{"formula": "Ag(FeF₂)₂(PF₆)", "sg": "I4/mcm, #140", "xc": "ML-r2SCAN+rVV10", "estimated least direct gap slope with log volume [eV]": 1.20}